Estimated by a model fitted to DFT

zinc-blende GaAs (space group F-43m, cubic), interstitial Mn adjacent to the As vacancy (Mnᵢ–V_As) by ML-HSE06 => binding energy of the complex (V_As⁻¹ + Mnᵢ⁰ ⇌ (V_As-Mnᵢ)⁻¹, > 0 is attractive) 1.49 eV
4H-SiC (space group P63mc), F on C's site next to O on C's site by ML-HSE06 (remark: shallow levels aren't counted) => (+1/+2) charge transition level above the VBM 1.56 eV
monoclinic HfO₂ (space group P2₁/c, monoclinic), C substitutional on Hf adjacent to a B substitutional on Hf (C_Hf–B_Hf) by estimated HSE06 => binding energy of the complex (neutral pair from neutral constituents, > 0 is attractive) 1.34 eV
zinc-blende CdTe (space group F-43m, cubic), interstitial F adjacent to a Na substitutional on Cd (Fᵢ–Na_Cd) by ML-HSE06 => binding energy of the complex (Na_Cd⁻¹ + Fᵢ⁰ ⇌ (Na_Cd-Fᵢ)⁻¹, > 0 is attractive) 0.32 eV
monoclinic ZrO₂ (space group P2₁/c, monoclinic), interstitial Mn adjacent to an Y substitutional on Zr (Mnᵢ–Y_Zr) by ML-predicted HSE06 => binding energy of the complex (neutral pair from neutral constituents, > 0 is attractive) 3.38 eV
GaP (space group F-43m), N migration by the vacancy mechanism, zinc-blende, on P's site, paired with a vacancy of P, charge +3 by estimated r²SCAN => migration barrier 2.26 eV
cubic CeO₂, interstitial Na adjacent to a Zn substitutional on Ce (Naᵢ–Zn_Ce) by ML-predicted HSE06 => binding energy of the complex (Zn_Ce⁰ + Naᵢ⁺¹ ⇌ (Zn_Ce-Naᵢ)⁺¹, > 0 is attractive) 0.84 eV
2H-WS₂, interstitial Li adjacent to interstitial Fe (Liᵢ–Feᵢ) by ML-HSE06 (remark: shallow levels aren't counted) => (+1/+2) charge transition level above the VBM 0.74 eV
B1 MgO, interstitial H adjacent to a Zr substitutional on Mg (Hᵢ–Zr_Mg) by surrogate HSE06 (remark: shallow levels aren't counted) => (+1/+3) charge transition level below the CBM 3.19 eV
beta-Ga₂O₃, In substitutional on Ga adjacent to a Cd substitutional on Ga (In_Ga–Cd_Ga) by ML-estimated HSE06 (remark: shallow levels aren't counted) => (-1/0) charge transition level above the VBM 0.94 eV
Ga1 In1 O4 Zn1 (space group P2/m, monoclinic), Te substitutional on O adjacent to a Lu substitutional on Ga (Te_O–Lu_Ga), ordered arrangement of the alloy atoms by ML-HSE06 => binding energy of the complex (Lu_Ga⁰ + Te_O⁰ ⇌ (Lu_Ga-Te_O)⁰, > 0 is attractive) 0.14 eV
diamond-cubic Ge (space group Fd-3m, cubic), V_Ge-mediated Sr_Ge diffusion, doubly negative by estimated r²SCAN => migration barrier 2.17 eV